| crystal | symmetry | system | theory | remark | result |
|---|---|---|---|---|---|
| arsenic pentoxide | No. 62 | temperature: 300 | ML-r²SCAN+rVV10 | - | direction-averaged phonon thermal conductivity of the isotopically pure crystal at 300 K from the Boltzmann transport equation with r2SCAN 7.3 W/m·K |
| Dy2O4Zn | No. 64 | (041) face, from the bulk band edges | ML-r²SCAN | 4f levels left out | ionization energy 5.22 eV |